Approximate values from a learned model for known or invented materials (not first-principles results).

We ran ML-r2SCAN meta-GGA on SbRuO3 (No. 47) and found that its cohesive energy of the solid is 4.58 eV/atom.